Output of a DFT surrogate for real and hypothetical materials (not simulated directly).

ScPd2Ga on InAlP2(110); ML-DFT-r2SCAN; interfacial energy γ: 0.31 J m-2
amorphous (Nb2O5)0.42(B2O3)0.32(La2O3)0.26; ML-r2SCAN+rVV10 (remark: a learned potential made the glass); Young's modulus of elasticity: 68 GPa
MgZn7O8 (Cm), Al on Zn's site; ML-r2SCAN with HSE06 band edges (remark: further charges may be stable); (+1/0) defect level above the top of the valence band: 2.78 eV
tetragonal ZnIn4Ga (#97); ML-DFT-r2SCAN; formation enthalpy: 0.07 eV atom⁻¹
Zr2LaB4N (R-3m); ML-DFT-r2SCAN; resistivity ρ at 300 K: 18.1 micro-ohm cm
Bi2CuCoO6 (I4/m); ML-r2SCAN+U (remark: without LO-TO splitting); highest phonon wavenumber at q = 0 (without LO–TO splitting): 602 1/cm
Al3Sc(111)/RuO2(110) stack; ML-r2SCAN+rVV10 (remark: this method failed a lab check); ideal work of separation (W_sep): 3.75 J m-2
monolayer InSe on Rh(111); ML-r2SCAN+rVV10 with HSE06 band edges (remark: this method failed a lab check); ΦBn: 0.52 eV
monoclinic C11H9N3O4 (#11); ML-DFT-r2SCAN; electron effective mass: 6.1 m₀
cubic Sc6Cu17Zn7 (#225); ML-DFT-r2SCAN; shear modulus μ: 45.3 GPa
monoclinic MgSiO2(CO3) (#5); ML-r2SCAN+rVV10; predicted energy gap: 5.42 eV
cubic Rh2NbPd(210) surface (#225); ML-DFT-r2SCAN; surface energy σ: 2.41 J m-2
trigonal LaLuNb6O12 (#162); ML-r2SCANh; εs: 15.9
manganese in titanium at 500 K; ML-DFT-r2SCAN; grain boundary segregation free energy: -0.17 eV
CdO(100)/BaMgF4(010) junction; ML-r2SCAN+rVV10 (remark: this method failed a lab check); separation work: 0.58 J m-2
amorphous Sc73Ti23Hf4 oxide; ML-r2SCAN with HSE06's shift (remark: a learned potential made the glass; this method failed a lab check); predicted optical band gap (Tauc): 4.52 eV
Sc4N3 (C2/m), (001) surface; ML-RPBE; RPBE adsorption energy of OH: -2.78 eV
tetragonal Pr2Pd2Cd(110) surface (#127); ML-DFT-r2SCAN; surface energy σ: 1.11 J m-2
trigonal Ba2Ni4InSn(11-20) surface (#164); ML-DFT-r2SCAN; vacuum work function: 3.19 eV
Ca10Zn3FeGe7 (P1); ML-r2SCAN+rVV10; predicted energy gap: 0.00 eV
Hf7TeO16 (Pc); ML-DFT-r2SCAN; optical permittivity ε_opt: 4.76
triclinic Tl2PbSe3 (#2); ML-r2SCAN+rVV10 (remark: without LO-TO splitting); highest phonon wavenumber at q = 0 (without LO–TO splitting): 172 1/cm
Sb(0001)/VC(001) stack; ML-r2SCAN+rVV10 (remark: this method failed a lab check); ideal work of separation (W_sep): 0.61 J m-2
Co2FeGa(110)/ScNiBi(110) junction; ML-r2SCAN+rVV10 (remark: this method failed a lab check); separation work: 3.03 J m-2